# ML estimates for possibly hypothetical materials

When the (012) surface of Bi16O7SF32 (P1) is calculated with ML-r²SCAN+rVV10, the γ_surf is 0.52 J/m².